Machine-learning estimates, not calculations

According to surrogate r2SCAN+rVV10, Ag(111) on Ba₂PbO₄(110) (remark: this method failed a lab check: work of separation) has a W_sep of 0.99 J/m^2. At the surrogate r2SCAN+rVV10 level, Mo₃Te₄(01-12) on AuSn(10-10) shows a W_sep of 0.73 J/m^2. According to surrogate r2SCAN+rVV10, NbIr₃(111) on LaMg₂(111) has a W_sep of 3.35 J/m^2. According to surrogate r2SCAN+rVV10, Immm CsS(011) on Ibam Ba2ZnAs2(010) has a W_sep of 0.37 J/m^2.